Machine-learning estimates, not calculations

Compound  Symmetry  Case  Functional  Remark  Result
monoclinic HfZrO<sub>4</sub> (hafnium zirconate)  No. 7  pair made of a barium-on-zirconium substitution and a tungsten-on-hafnium substitution, atomically ordered alloy  ML-HSE06  shallow levels aren't counted  (2+/0) CTL above the VBM 1.16 eV
tetragonal SrTiO3  I4/mcm  vacancy of Ti next to interstitial Be  surrogate HSE06  -  pairing energy for neutral pair from neutral constituents (positive if bound) 5.51 eV
bixbyite yttrium(III) oxide  -  pair made of a beryllium-on-yttrium substitution and a cadmium-on-yttrium substitution  estimated HSE06  -  pairing energy for Be<sub>Y</sub>′ + Cd<sub>Y</sub>′′′ -> (Be<sub>Y</sub>-Cd<sub>Y</sub>)′′′′ (positive if bound) -0.25 eV
α-gallium(III) nitride  -  pair made of a lithium-on-gallium substitution and interstitial nickel  estimated HSE06  shallow levels aren't counted  (0/-) CTL above the VBM 1.86 eV